A fitted model's guesses for known or invented materials (not calculations).

At the ML-r²SCAN+rVV10 level, amorphous Ti48Ge26Ta26 oxide (remark: a learned potential made the glass) shows a density of 5.06 g/cm³.

At the ML-r²SCAN+rVV10 level, glassy Si<sub>0.78</sub>Hf<sub>0.22</sub>O<sub>1.38</sub>N<sub>0.41</sub> (remark: a learned potential made the glass) shows a density of 3.94 g/cm³.

According to ML-r²SCAN+rVV10, amorphous Co50Ba50 oxide (remark: a learned potential made the glass) has a density of 5.49 g/cm³.

According to ML-r²SCAN+rVV10, glassy Ta<sub>2</sub>O<sub>5</sub>-Al<sub>2</sub>O<sub>3</sub>-TiO<sub>2</sub> (molar ratio 48.1:40.6:11.3) (remark: a learned potential made the glass) has a density of 6.00 g/cm³.

At the ML-r²SCAN+rVV10 level, amorphous In8Te72S20 (remark: a learned potential made the glass) shows a density of 5.32 g/cm³.

According to ML-r²SCAN+rVV10, glassy S<sub>46</sub>Te<sub>39</sub>Sb<sub>10</sub>Ge<sub>5</sub> (remark: a learned potential made the glass) has a density of 4.36 g/cm³.

At the ML-r²SCAN+rVV10 level, glassy B<sub>2</sub>O<sub>3</sub>-TiO<sub>2</sub>-Na<sub>2</sub>O (molar ratio 34:61.1:4.9) (remark: a learned potential made the glass) shows a density of 2.92 g/cm³.

At the ML-r²SCAN+rVV10 level, glassy SiO<sub>2</sub>-Al<sub>2</sub>O<sub>3</sub>-CaO (molar ratio 80.9:9.3:9.8) (remark: a learned potential made the glass) shows a density of 2.40 g/cm³.

At the ML-r²SCAN+rVV10 level, glassy Se<sub>57</sub>Si<sub>25</sub>As<sub>18</sub> (remark: a learned potential made the glass) shows a density of 3.54 g/cm³.

According to ML-r²SCAN, amorphous Cu76Y24 (remark: a learned potential made the glass) has a density of 7.20 g/cm³.

According to ML-r²SCAN+rVV10, amorphous Ge36P6Se27S31 (remark: a learned potential made the glass) has a density of 3.67 g/cm³.

According to ML-r²SCAN+rVV10, glassy ZrO<sub>2</sub>-TiO<sub>2</sub>-Y<sub>2</sub>O<sub>3</sub> (molar ratio 64.1:25.4:10.5) (remark: a learned potential made the glass) has a density of 5.15 g/cm³.

At the ML-r²SCAN+rVV10 level, glassy ZnO-Ga<sub>2</sub>O<sub>3</sub>-Al<sub>2</sub>O<sub>3</sub>-ZrO<sub>2</sub> (molar ratio 58.7:14.4:10.6:16.2) (remark: a learned potential made the glass) shows a density of 4.98 g/cm³.

According to ML-r²SCAN+rVV10, glassy Se<sub>54</sub>Te<sub>26</sub>Ge<sub>20</sub> (remark: a learned potential made the glass) has a density of 4.62 g/cm³.

According to ML-r²SCAN+rVV10, glassy Ta<sub>2</sub>O<sub>5</sub>-WO<sub>3</sub>-Nb<sub>2</sub>O<sub>5</sub> (molar ratio 42.5:42.5:15) (remark: a learned potential made the glass) has a density of 6.07 g/cm³.

According to ML-r²SCAN+rVV10, amorphous Co72Al12P12Mg4 oxide (remark: a learned potential made the glass) has a density of 4.58 g/cm³.

According to ML-r²SCAN, amorphous Ni51P32Si10Cr7 (remark: a learned potential made the glass) has a density of 6.27 g/cm³.

According to ML-r²SCAN, melt-quenched amorphous Ni<sub>64</sub>B<sub>24</sub>Co<sub>12</sub> (remark: a learned potential made the glass) has a density of 8.31 g/cm³.

At the ML-r²SCAN+rVV10 level, glassy Si<sub>0.76</sub>La<sub>0.24</sub>O<sub>0.63</sub>N<sub>0.83</sub> (remark: a learned potential made the glass) shows a density of 3.94 g/cm³.

At the ML-r²SCAN+rVV10 level, glassy SiO<sub>2</sub>-B<sub>2</sub>O<sub>3</sub>-MgO (molar ratio 48.2:17.6:34.1) (remark: a learned potential made the glass) shows a density of 2.41 g/cm³.

At the ML-r²SCAN+rVV10 level, glassy Sb<sub>57</sub>Te<sub>34</sub>P<sub>9</sub> (remark: a learned potential made the glass) shows a density of 5.86 g/cm³.

At the ML-r²SCAN+rVV10 level, glassy MgO-SiO<sub>2</sub>-ZrO<sub>2</sub> (molar ratio 66:31:3) (remark: a learned potential made the glass) shows a density of 2.99 g/cm³.

According to ML-r²SCAN+rVV10, amorphous In81Si9Ga8Hf2 oxide (remark: a learned potential made the glass) has a density of 6.46 g/cm³.

At the ML-r²SCAN+rVV10 level, amorphous Mg69N31 oxynitride with 50% N (remark: a learned potential made the glass) shows a density of 3.00 g/cm³.

At the ML-r²SCAN+rVV10 level, glassy SnO<sub>2</sub>-SiO<sub>2</sub>-Ga<sub>2</sub>O<sub>3</sub> (molar ratio 80.4:13.8:5.8) (remark: a learned potential made the glass) shows a density of 5.91 g/cm³.

At the ML-r²SCAN+rVV10 level, amorphous Mo39Ta39Al22 oxide (remark: a learned potential made the glass) shows a density of 5.56 g/cm³.

According to ML-r²SCAN, glassy B<sub>72</sub>W<sub>28</sub> (remark: a learned potential made the glass) has a density of 10.69 g/cm³.

According to ML-r²SCAN+rVV10, glassy La<sub>0.82</sub>Sr<sub>0.18</sub>O<sub>1.06</sub>N<sub>0.23</sub> (remark: a learned potential made the glass) has a density of 5.80 g/cm³.

At the ML-r²SCAN+rVV10 level, amorphous Al60Co40 oxide (remark: a learned potential made the glass) shows a density of 4.02 g/cm³.

According to ML-r²SCAN+rVV10, amorphous Nb65Sn24Ga11 oxide (remark: a learned potential made the glass) has a density of 4.83 g/cm³.

At the ML-r²SCAN+rVV10 level, glassy Ti<sub>0.75</sub>Zr<sub>0.25</sub>O<sub>1.45</sub>N<sub>0.36</sub> (remark: a learned potential made the glass) shows a density of 4.50 g/cm³.

At the ML-r²SCAN level, glassy C<sub>54</sub>Zr<sub>46</sub> (remark: a learned potential made the glass) shows a density of 6.15 g/cm³.